Estimates, from a fitted model

# ML-estimated bulk modulus K [GPa]; ML-estimated atomic volume [Å³]; ML-estimated formation enthalpy [eV/atom]; ML-estimated Debye temperature θ_D [K]; ML-estimated thermal conductivity [W/(cm K)]
Na2ZnF4 = 52 12.5 -2.88 383 0.0257
scandium(III) bromide (ScBr3) = 15.5 30 -1.99 165 0.0170
BaV2Te6 = 30.1 30 -0.68 151 0.0170
BeCr2S4 = 100 16.4 -1.00 440 0.0492
ScClO = 42.5 17.9 -3.34 358 0.083
ZnN6 (Fddd) = 19.8 14.4 0.51 257 0.0260
Pm0.9Pd0.1 = 38.1 32 -0.23 154 0.0369
Na2CuCl4 = 21.6 23 -1.54 225 0.0124
Fe0.822Pb1.918Al0.1O4 = 77 14.9 -1.37 253 0.0178
Sn4GeTe7 = 33.4 31 -0.24 167 0.0064
PbCr2Ge2S8 = 40.1 21 -0.65 269 0.0105
Al3Hg = 71 18.8 -0.03 263 0.50
Cd0.1Zn0.9I2 = 14.8 38 -0.74 129 0.0099
InO3 = 109 12.2 -1.07 382 0.058
Hf2.78C0.22Ge1.74 (R-3m) = 148 18.2 -0.82 312 0.085
Mg0.997Zn0.01Cr0.002Al1.991O4 = 197 9.3 -3.42 870 0.143
WMn2As2 (P-3m1) = 87 15.7 -0.21 278 0.064
YSb2Cu = 75 22 -0.71 223 0.228
B3Rh2 = 261 9.5 -0.29 560 0.400
GaKO4Sn = 66 15.8 -2.08 340 0.0338
Ni3Fe0.65Al0.35 = 186 11.3 -0.22 452 0.475
Al0.8Rh1.264Co5.056W0.88 = 231 12.0 -0.17 461 0.233
HoYO3 = 153 14.3 -3.92 449 0.0380
scandium sesquichloride (Sc2Cl3) = 32.8 23 -2.06 305 0.0206
Te0.11Se1.89W = 52 21 -0.59 230 0.183
WLi (P-6m2) = 102 15.7 0.19 301 0.418
Ag4.26PtMg0.74 = 115 16.6 -0.13 233 1.42
Ta2Zn4O9 = 152 11.5 -2.42 390 0.0333
NaBaF3 = 55 15.6 -3.71 352 0.0269
Ba(SbO2)2 = 27.6 19.7 -2.04 218 0.0175
HgMgO2 = 95 13.1 -1.74 281 0.069
Be0.9Mn0.1 = 128 8.5 -0.10 965 0.394